# Approximate values from a learned model for real and hypothetical materials (not first-principles results)

Task: estimate the ML-r2SCAN meta-GGA result for Co2Sn in No. 12.
Answer: shear modulus G 55 GPa

Q: What does ML-r2SCAN+U give for Ge11O18 in No. 1?
A: The shear modulus G is 47 GPa.